Rough figures, taken from calculations and perturbed at random

Formula & Symmetry & System & Theory & Remark & Result \\
\hline
alpha-quartz SiO2 & - & substitutional Hf on the Si sublattice beside an Al_Si substitution & approximate HSE06 & - & complex binding energy, Al_Si(0) + Hf_Si(0) → Al_Si–Hf_Si(0) 0.19 eV \\
SiGe, ordered as zinc blende (the real alloy is random) & - & substitutional As on the Si sublattice paired with substitutional Sb on the Si sublattice & approximate HSE06 & - & binding energy for E_F pinned at mid-gap -0.36 eV \\
zinc-blende GaSb & - & 1NN complex of Te substituting for Sb with the Si_Sb substitutional defect & approximate HSE06 & - & binding energy for all-neutral constituents 1.3 eV \\
wurtzite AlN & P63mc & Li substituting for Al adjacent to C occupying one N site & approximate HSE06 & C_N–Li_Al(+3) can rearrange into a lower defect; C_N–Li_Al can rearrange into a lower defect & binding energy (positive if they attract) (C_N(+1) + Li_Al(+1) + h⁺ → C_N–Li_Al(+3)) 5.36 eV \\
α-Al2O3 & - & Ca at a site normally held by Al and substitutional Hf on the Al site side by side & approximate HSE06 & - & defect-pair binding energy for Ca_Al(0) + Hf_Al(+1) → Ca_Al–Hf_Al(+1) 0.71 eV \\
zinc-blende ZnS & F-43m & V_S-V_S pair & approximate HSE06 & - & complex binding energy, v_S(-1) + v_S(-1) → v_S–v_S(-2) 1.11 eV \\
diamond cubic Si & Fd-3m & 1NN complex of the Zn_Si substitutional defect with the S-on-Si substitution & approximate HSE06 & - & binding energy of the neutral pair 2.97 eV \\
2H-MoS2 & P63/mmc & W substituting for Mo with F substituting for S as its nearest neighbour & approximate HSE06 & - & binding energy of the pair in charge state 0 0.07 eV \\
wurtzite ZnO & - & F_O-V_Zn pair & approximate HSE06 & - & energy released by the reaction F_O(+1) + v_Zn(0) → F_O–v_Zn(+1) 0.95 eV \\
β-Si3N4 & P63/m & Al at a Si site paired with substitutional O on the N sublattice & approximate HSE06 & the host may rearrange around O_N(0) & binding energy, neutral complex from neutral partners 5.03 eV \\
monoclinic HfO2 & - & Y on the Hf sublattice in the first coordination shell of N on the O sublattice & approximate HSE06 & the host may rearrange around N_O–Y_Hf(+1) & fixed-charge binding energy (q = +1) 0.36 eV \\
bixbyite Y2O3 & - & complex of F on the O sublattice and the F_O substitutional defect at nearest-neighbour separation & approximate HSE06 & - & energy released by the reaction F_O(-1) + F_O(-1) → F_O–F_O(-2) -0.54 eV \\